# Predictions of a model fitted to DFT for possibly hypothetical materials

With ML-r2SCAN+rVV10, we obtain for Sn6Cu2Ba4As7P (space group P-4m2) an estimated band gap of 0.00 eV.